Surrogate-model predictions

Compound	Theory	Work of separation [J/m^2]
rhenium (10-10) (P63/mmc)/CuAu (101) (P4/mmm) stack	ML-estimated r2SCAN+rVV10	3.82